Predictions of a model fitted to DFT for materials that may not exist (not simulated directly):

When Ge$_2$S (space group No. 2) is calculated with ML-hybrid DFT (HSE06), the predicted E$_g$ is 0.43 eV.
When B$_3$Se$_3$Cl$_3$ (space group No. 176) is calculated with ML-hybrid DFT (HSE06), the predicted E$_g$ is 3.97 eV.
When CdZrO$_3$ (space group No. 62) is calculated with ML-hybrid DFT (HSE06), the predicted E$_g$ is 4.10 eV.
When VNa$_3$O$_4$ (space group No. 33) is calculated with ML-HSEsol, the predicted E$_g$ is 5.64 eV.
When Ba$_{13}$O$_{12}$ (space group No. 87) is calculated with ML-hybrid DFT (HSE06), the predicted E$_g$ is 0.00 eV.
When KSi3P3 (space group Pmma) is calculated with ML-DD-r²SCANH with spin-orbit coupling, the predicted E$_g$ is 2.11 eV.
When ZnAl$_2$Mn$_2$ (space group No. 164) is calculated with ML-hybrid DFT (HSE06), the predicted E$_g$ is 0.00 eV.
We ran ML-DD-RSH-CAM with spin-orbit coupling on NpO$_2$ (space group No. 14) and found that its predicted E$_g$ is 3.40 eV.
We ran ML-hybrid DFT (HSE06) on IrSiSe$_3$ (space group No. 148) and found that its predicted E$_g$ is 1.57 eV.
When Mo$_2$GaAgO$_8$ (space group No. 15) is calculated with ML-hybrid DFT (HSE06), the predicted E$_g$ is 3.33 eV.
When GaNp$_4$S$_{10}$ (space group No. 2) is calculated with ML-hybrid DFT (HSE06), the predicted E$_g$ is 1.16 eV.
We ran ML-hybrid DFT (HSE06) on NaBaCuF6 (space group P312) and found that its predicted E$_g$ is 4.21 eV.
When SrNaO$_2$ (space group No. 141) is calculated with ML-hybrid DFT (HSE06), the predicted E$_g$ is 3.73 eV.
When MgCa$_4$O$_5$ (space group No. 79) is calculated with ML-hybrid DFT (HSE06), the predicted E$_g$ is 5.63 eV.
We ran ML-hybrid DFT (HSE06) on TiNa$_2$Cl$_4$ (space group No. 55) and found that its predicted E$_g$ is 2.97 eV.
We ran ML-GW (G0W0 from r²SCAN) on PdLuKO$_3$ (space group No. 12) and found that its predicted E$_g$ is 2.42 eV.
When As$_2$SeO$_7$ (space group No. 205) is calculated with ML-hybrid DFT (HSE06), the predicted E$_g$ is 3.67 eV.
We ran ML-hybrid DFT (HSE06) on Ni$_2$V$_9$O$_9$F$_{40}$ (space group No. 164) and found that its predicted E$_g$ is 0.47 eV.
We ran ML-hybrid DFT (HSE06) on HgLaSb$_2$SeF$_{13}$ (space group No. 22) and found that its predicted E$_g$ is 3.99 eV.
We ran ML-hybrid DFT (HSE06) on In$_2$YbS$_4$ (space group No. 66) and found that its predicted E$_g$ is 1.58 eV.
When InSrCsCl$_6$ (space group No. 149) is calculated with ML-hybrid DFT (HSE06), the predicted E$_g$ is 5.36 eV.
We ran ML-hybrid DFT (HSE06) on triclinic Cs₃TaTe₂Se₂ (space group No. 2) and found that its predicted E$_g$ is 2.59 eV.
We ran an ML model of an optimally tuned hybrid with spin-orbit coupling on ZnAl4As4Te (space group I-4) and found that its predicted E$_g$ is 2.34 eV.
When TiLu$_3$P$_6$O$_{24}$ (space group No. 146) is calculated with ML-hybrid DFT (HSE06), the predicted E$_g$ is 0.18 eV.
When HfCaNa$_2$O$_4$ (space group No. 10) is calculated with ML-G0W0 with spin-orbit coupling, the predicted E$_g$ is 6.50 eV.
We ran ML-GW (G0W0 from r²SCAN) on Ba3CeTh2N6 (space group C2/m) and found that its predicted E$_g$ is 1.15 eV.
We ran ML-hybrid DFT (HSE06) on Pb3CdRu4O14 (space group I4mm) and found that its predicted E$_g$ is 0.00 eV.
When CdZn2Te2Se (space group Cmc21) is calculated with ML-hybrid DFT (HSE06), the predicted E$_g$ is 2.04 eV.
We ran ML-hybrid DFT (HSE06) on Li2CdH4 (space group Pnma) and found that its predicted E$_g$ is 4.15 eV.
When SrBiGaTiO6 (space group Pm) is calculated with an ML model of an optimally tuned hybrid, the predicted E$_g$ is 4.45 eV.
We ran ML-DD-r²SCANH with spin-orbit coupling on Ba4Zn4TeO5S2 (space group I-42m) and found that its predicted E$_g$ is 2.97 eV.
When SnCa$_2$SbO$_6$ (space group No. 11) is calculated with ML-hybrid DFT (HSE06), the predicted E$_g$ is 0.00 eV.